Estimates, from a fitted model

Columns: ML-estimated volume per atom [Å³]; ML-estimated coefficient of thermal conductivity [W/(cm K)]; ML-estimated enthalpy of formation [eV atom⁻¹]; ML-estimated Debye temperature [K]
AgCl₆FeK₃, 26.1 0.0075 -1.68 211
SrLi2MnP2O8, 11.57 0.0189 -2.80 490
BaVTe3Cl (Pnma), 31.6 0.0066 -1.17 154
Cu₂PRbS₄ (I4̄2m, No. 121), 21.1 0.0100 -0.67 295
Rb₃Sc₃Te₈Zn₂, 32.8 0.0098 -1.22 171
Sr₃Cr₀.₀₅Mo₀.₉₅N₄, 18.35 0.0263 -1.02 322
Ba3Zr4ZnF24, 14.19 0.0140 -3.96 286
ClO₄ReSr (Pmn2₁, No. 31), 17.40 0.0170 -2.25 231
Cl₂N₂OSeTe, 22.7 0.0095 -0.22 162
Ca₂KO, 34.7 0.65 -1.50 232
Sr2Mg(OH)6, 9.98 0.0380 -1.97 427
Cu₂F₅Na, 11.96 0.0217 -2.14 344
Li2NiFeO4, 9.05 0.054 -1.79 541
C₂Cl₃InO₆Se, 18.31 0.0131 -1.16 199
As₂NbPt, 16.88 0.076 -0.58 298
CoF₆H₂OP, 11.43 0.0159 -2.18 313